Output of a DFT surrogate for known or invented materials (not first-principles results).

Q: What does ML-r2SCAN give for Ti6Bi7CdO24 (P1)?
A: The average electron effective mass is 4.7 m_e.